Surrogate-model predictions

Formula & Symmetry & System & Theory & Remark & Result \\
\hline
3C-SiC & - & Si-site Au adjacent to a C monovacancy & surrogate HSE06 & shallow levels aren't counted & transition level ε(-/0) measured from the VBM 1.8 eV \\
monoclinic HfO$_2$ & P2$_1$/c, monoclinic & Mn in an interstitial position adjacent to N in an interstitial position & ML-HSE06 & shallow levels aren't counted & transition level ε(6+/7+) measured from the VBM 0.25 eV \\